Estimates for ideal, clean interfaces

ThSe (100) (Fm3̄m) on a BaCu₂Se₂ (100) (Pnma) substrate by ML-predicted r2SCAN+rVV10 (remark: this method failed a lab check: work of separation) -> interface separation energy 1.4 J/m2
TaP (001) (I4₁md) on a TiAl₃ (101) (I4/mmm) substrate by ML-predicted r2SCAN+rVV10 -> interface separation energy 4.09 J/m2
C2/m Hf2Te(100) on Pm-3m MgPd(110) by ML-predicted r2SCAN+rVV10 -> interface separation energy 1.87 J/m2
Co (111) (Fm3̄m) on a PrCd (111) (Pm3̄m) substrate by ML-predicted r2SCAN+rVV10 -> interface separation energy 2.89 J/m2
YGe₃ (010) (Cmcm) on a NaF (100) (Fm3̄m) substrate by ML-predicted r2SCAN+rVV10 (remark: this method failed a lab check: work of separation) -> interface separation energy 0.57 J/m2
BaCl₂ (001) (Pnma) on a SrIn₂O₄ (001) (Pnma) substrate by ML-predicted r2SCAN+rVV10 -> interface separation energy 0.73 J/m2
YNi₂ (111) (Fd3̄m) on a CoGa₃ (001) (P4₂/mnm) substrate by ML-predicted r2SCAN+rVV10 -> interface separation energy 3.5 J/m2
Ta₄AlC₃ (0001) (P6₃/mmc) on a KLaO₂ (101̄4) (R3̄m) substrate by ML-predicted r2SCAN+rVV10 (remark: this method failed a lab check: work of separation) -> interface separation energy 0.91 J/m2
Cmcm CaAg(001) on Pnma BeAl2O4(100) by ML-predicted r2SCAN+rVV10 (remark: this method failed a lab check: work of separation) -> interface separation energy 2.51 J/m2
NdSb (100) (Fm3̄m) on an As (0001) (R3̄m) substrate by ML-predicted r2SCAN+rVV10 -> interface separation energy 0.53 J/m2
V (110) (Im3̄m) on a TiTc (111) (Pm3̄m) substrate by ML-predicted r2SCAN+rVV10 -> interface separation energy 5.53 J/m2
Sr₃SiO₅ (101) (P4/ncc) on a Bi₂Se₃ (0001) (R3̄m) substrate by ML-predicted r2SCAN+rVV10 -> interface separation energy 0.58 J/m2
Ni(001) on ThO2(110) (fluorite structure) by ML-predicted r2SCAN+rVV10 (remark: this method failed a lab check: a work of adhesion's change between two substrates) -> work of interfacial separation per unit area 1.46 J/m2
Cr₅B₃ (101) (I4/mcm) on a NdCd (100) (Pm3̄m) substrate by ML-predicted r2SCAN+rVV10 -> interface separation energy 3.91 J/m2
TiSi₂ (001) (Fddd) on a DyH₂ (111) (Fm3̄m) substrate by ML-predicted r2SCAN+rVV10 -> interface separation energy 2.09 J/m2
F-43m NiMnSb(100) on Fd-3m ZnGa2O4(100) by ML-predicted r2SCAN+rVV10 (remark: this method failed a lab check: work of separation) -> interface separation energy 2.85 J/m2
Ta₂B (001) (I4/mcm) on a ThO₂ (110) (Fm3̄m) substrate by ML-predicted r2SCAN+rVV10 (remark: this method failed a lab check: work of separation) -> interface separation energy 1.4 J/m2
P6/mmm YCo5(0001) on P63/mmc LaSeF(0001) by ML-predicted r2SCAN+rVV10 (remark: this method failed a lab check: work of separation) -> interface separation energy 1.16 J/m2
NbN (101̄0) (P6̄m2) on an Ag₂SO₄ (001) (Fddd) substrate by ML-predicted r2SCAN+rVV10 (remark: this method failed a lab check: work of separation) -> interface separation energy 1.15 J/m2
W₂C (101) (Pbcn) on a HfGeO₄ (112) (I4₁/a) substrate by ML-predicted r2SCAN+rVV10 (remark: this method failed a lab check: work of separation) -> interface separation energy 3.06 J/m2
Na (110) bonded to LiNbO₃ (112̄0) by ML-predicted r2SCAN+rVV10 (remark: this method failed a lab check: a work of adhesion's change between two substrates) -> work of interfacial separation per unit area 0.99 J/m2
Cu(001) on InTaO4(−111) (wolframite structure) by ML-predicted r2SCAN+rVV10 (remark: this method failed a lab check: a work of adhesion's change between two substrates) -> work of interfacial separation per unit area 1.24 J/m2
GeO₂ (100) (P4₂/mnm) on a NiO (100) (Fm3̄m) substrate by ML-predicted r2SCAN+rVV10 -> interface separation energy 1.13 J/m2
Tc (0001) (P6₃/mmc) on a RhSi (110) (P2₁3) substrate by ML-predicted r2SCAN+rVV10 -> interface separation energy 3.96 J/m2
Cd (0001) bonded to La₂SiO₅ (100) by ML-predicted r2SCAN+rVV10 (remark: this method failed a lab check: a work of adhesion's change between two substrates) -> work of interfacial separation per unit area 0.69 J/m2
Na₂Se (110) (Fm3̄m) on a TiNiSn (110) (F4̄3m) substrate by ML-predicted r2SCAN+rVV10 -> interface separation energy 1.09 J/m2
Fd-3m YPt2(100) on I-42d CuInTe2(001) by ML-predicted r2SCAN+rVV10 (remark: this method failed a lab check: work of separation) -> interface separation energy 2.34 J/m2
Pm-3m PrHg(100) on F-43m AlAs(110) by ML-predicted r2SCAN+rVV10 (remark: this method failed a lab check: work of separation) -> interface separation energy 1.88 J/m2
Pd (111) bonded to RuB₂ (210) by ML-predicted r2SCAN+rVV10 (remark: this method has passed no lab check, and failed one on pairs that react) -> work of interfacial separation per unit area 3.96 J/m2
Cmcm ZrSi(001) on Pnma SrCaSn(100) by ML-predicted r2SCAN+rVV10 (remark: this method failed a lab check: work of separation) -> interface separation energy 1.09 J/m2
Dy (101̄0) (P6₃/mmc) on a Ta (110) (Im3̄m) substrate by ML-predicted r2SCAN+rVV10 -> interface separation energy 2.99 J/m2
Be (0001) (P6₃/mmc) on a MoO₂ (101) (P4₂/mnm) substrate by ML-predicted r2SCAN+rVV10 -> interface separation energy 2.68 J/m2